Values estimated by a neural network for real and hypothetical materials (not calculations).

ML-r²SCAN with HSE06 band edges predicts that a F dopant on an O site (F_O) in trirutile magnesium bismuthate (remark: further charges may be stable) has a (+/0) CTL above the VBM of 1.03 eV.